# Neural-network predictions for real and hypothetical materials

crystal	space group	theory	estimated band gap Eg [eV]
SrBa2AsCl3	No. 123	ML-HSE06 hybrid DFT	1.77